Properties predicted by machine learning for materials that may not exist (not simulated directly)

CaLa<sub>3</sub>Mg<sub>4</sub> (space group No. 47) by ML-r2SCAN -> shear modulus G 19 GPa